Estimates, from a fitted model

For each compound: ML-estimated volume modulus [GPa]; ML-estimated energy of formation [eV/atom]
CoRu2 [P63/mmc]: 269 0.07
tetragonal ScSiTe [P4/nmm]: 44.1 -0.95
CuPdO2: 156 -0.74
SnMoZnO6: 158 -1.88
ScSe6Hg5: 51 -0.52
IrHfSb: 170 -1.02
Ba2YCu4Li8: 22.3 -0.05
RbGe2Au: 27.8 -0.18